Surrogate-model predictions

crystal, space group, system, theory, remark, result
diamond cubic Si, Fd-3m, complex of Au replacing a Si atom and Pd at a Si site, surrogate HSE06, shallow levels aren't counted, ε(-1/-2) above the valence band maximum 1.08 eV
hexagonal La2O3, -, Ti occupying one La site paired with the Ti-on-La substitution at nearest-neighbour distance, ML-estimated HSE06, shallow levels aren't counted, "+2/0 level, VBM-referenced 3.83 eV"
β-Si3N4, -, nearest-neighbour pair of the Sr_Si substitutional defect and the Sc-on-Si substitution, ML-predicted HSE06, shallow levels aren't counted, location of ε(-2/-3) above the valence band edge 2.89 eV
bulk 2H-WSe2, -, nearest-neighbor pair of F in place of one Se atom and Ba on the W site, ML-estimated HSE06, shallow levels aren't counted, -1/-2 ionization level above the VBM 1.05 eV
B4 ZnO, -, Re on Zn's site next to Ta on Zn's site, estimated HSE06, shallow levels aren't counted, location of ε(+6/+5) above the valence band edge 0.34 eV
θ-Al2O3, -, Cu occupying one Al site and P substituting for O on neighbouring sites, ML-HSE06, shallow levels aren't counted, thermodynamic +1/0 level above the valence band 2.74 eV
low quartz (SiO2), -, complex of B at a site normally held by Si and Se substituting for O at nearest-neighbour separation, ML-HSE06, shallow levels aren't counted, transition level above valence band (+1/0) 2.5 eV
HfZrO4, Pc, "As on O's site next to Sr on Hf's site, an ordered alloy", ML-HSE06, shallow levels aren't counted, thermodynamic -1/-3 level above the valence band 3.06 eV